Crystal & Symmetry & Method & Result \\
\hline
SrCu2Mg & Pnma & ML-r²SCAN & width of hyperbolic range 0.000 eV \\
FeAsO4 & Cmcm & ML-HSE & refractive index 1.99 \\
YMg$_{5}$Cu$_{2}$Pt$_{3}$Pb$_{6}$ & R3m & ML-r²SCAN & lowest plasma frequency 3.48 eV \\
Cu$_{2}$MgTiSe$_{4}$ & I$\bar{4}$2m & ML-r²SCAN+rVV10 and r²SCAN & hole polaron binding 17.2 meV \\